Output of a DFT surrogate for known or invented materials

Within ML-r²SCAN+rVV10 with HSE06 band edges, a Bi4Si3O12 (110) (I-43d)/Ca4P2O (101) (I4/mmm) junction, lattice match 2 is found to have an Ev(Bi4Si3O12) - Ev(Ca4P2O) of -2.55 eV.
the β-AlGaO3/β-Ga2O3 interface (substrate: β-In0.5Ga1.5O3(001)) was studied in an ML model of a dielectric-dependent hybrid + SOC (remark: this method failed a lab check), where its Ev(β-AlGaO3) - Ev(β-Ga2O3) equals -0.09 eV.